Calculated results with some random noise added

| crystal | symmetry | system | functional | remark | result |
|---|---|---|---|---|---|
| tetragonal HfSiO4 | I41/amd | vacancy–H complex (V_Si–H_i) | approximate HSE | v_Si(-4) may not be converged; v_Si can rearrange into a lower defect | binding energy (positive if they attract) (Fermi level at mid-gap) 3.8 eV |
| GaAs | - | Ga–N complex (Ga_As–N_As) | approximate HSE | - | transition level above valence band (-1/-2) 1.59 eV |
| cubic BAs | F-43m | interstitial W diffusion, zinc-blende, neutral | approximate r²SCAN | In r2SCAN the search met a form with two or more host atoms on other elements' sites, 2.8 eV under the path's top | migration barrier (in all three dimensions) 2.93 eV |
| α-quartz SiO2 | P3221 | Hf–Zr complex (Hf_Si–Zr_Si) | approximate HSE | - | binding energy (positive if they attract) (Hf_Si(0) + Zr_Si(0) + h⁺ → Hf_Si–Zr_Si(+1)) 0.16 eV |